Machine-learning estimates, not calculations

Compound  Method  Remark  Result
Ni(111) on a CaTiO3(100) substrate  ML-predicted r2SCAN+rVV10  this method failed a lab check: a work of adhesion's change between two substrates  work of separation (WoS) 1.3 J/m²
LiZn(111)/SrCl2(111)  ML-predicted r2SCAN+rVV10  this method failed a lab check: work of separation  work of interfacial separation 0.3 J/m²
NbO(100)/PdTe2(0001)  ML-predicted r2SCAN+rVV10  -  work of interfacial separation 2.2 J/m²
ScGe2(010)/NaTmS2(0001)  ML-predicted r2SCAN+rVV10  this method failed a lab check: work of separation  work of interfacial separation 0.9 J/m²